According to ML-r²SCAN+rVV10, a-Te₀.₆₁P₀.₂₂S₀.₁₇ (remark: a learned potential made the glass) has a Young's modulus of elasticity of 18.8 GPa.
According to ML-r²SCAN+U+rVV10, K₃AgNi₂F₉ (#12) has a m_e* of 2.59 m_e.